Machine-learning estimates, not calculations

P4mm BaTiO3(110) on I4/mmm Ba2ZnN2(001) | surrogate r2SCAN+rVV10 | work of separation: 0.92 J m-2
cubic VRh3(100)/cubic VIr3(100) | surrogate r2SCAN+rVV10 | work of separation: 7.15 J m-2
fluorite-type cadmium fluoride (110) with a lead(001) overlayer | surrogate r2SCAN+rVV10 (remark: this method failed a lab check: a work of adhesion's change between two substrates) | work of separation: 0.65 J m-2
tetragonal CoPt(101)/cubic cadmium fluoride (110) | surrogate r2SCAN+rVV10 (remark: this method failed a lab check: work of separation) | work of separation: 1.08 J m-2